Machine-learning estimates for real and hypothetical materials.

ML-r²SCAN+rVV10 run on Zn(0001)/single-layer PdSe2 junction finished: unrelaxed work of separation = 0.54 J/m²
ML-r²SCAN+rVV10 run on Co(0001)/single-layer HfS2 junction finished: unrelaxed work of separation = 1.17 J/m²
ML-r²SCAN+rVV10 run on Pb(100)/single-layer antimonene junction finished: unrelaxed work of separation = 0.38 J/m²
ML-r²SCAN+rVV10 run on Co(0001)/single-layer GeS junction finished: unrelaxed work of separation = 2.47 J/m²
ML-r²SCAN+rVV10 run on V(100)/single-layer MoSSe (S side down) junction finished: unrelaxed work of separation = 4.69 J/m²
ML-r²SCAN+rVV10 run on VTe2/single-layer MoTe2 junction finished: unrelaxed work of separation = 0.31 J/m²
ML-r²SCAN+rVV10 run on monolayer WSSe (Se side down) on Al(111) finished: unrelaxed work of separation = 0.38 J/m²
ML-r²SCAN+rVV10 run on monolayer PbI2 on TaC(100) finished: unrelaxed work of separation = 0.36 J/m²
ML-r²SCAN+rVV10 run on Nb2CS2/single-layer SnS junction finished: unrelaxed work of separation = 0.41 J/m²
ML-r²SCAN+rVV10 run on monolayer Bi2Se3 on Fe(110) finished: unrelaxed work of separation = 3.61 J/m²
ML-r²SCAN+rVV10 run on Ti3C2Cl2/single-layer WSe2 junction finished: unrelaxed work of separation = 0.28 J/m²
ML-r²SCAN+rVV10 run on RhTe2/single-layer PbI2 junction finished: unrelaxed work of separation = 0.21 J/m²